Estimated by a model fitted to DFT

## monoclinic HfO2, nearest-neighbour pair of Mn on the Hf sublattice and a single Li atom replacing Hf
ML-estimated HSE06 results
remark: shallow levels aren't counted
-4/-5 level relative to the VBM: 3.71 eV